Surrogate-model predictions

cubic BAs (F-43m), Hf substituting for B in the first coordination shell of an extra Cu atom between lattice sites by surrogate HSE06 → energy released by the reaction Hf_B(+1) + Cu_i(-1) → Hf_B–Cu_i(0) 1.05 eV